Machine-learning estimates, not calculations

tetragonal InGaAs2(100) [zincblende (110)] with an orthorhombic BaZnOS(010) overlayer / estimated r2SCAN+rVV10 / work of separation 0.38 J/m^2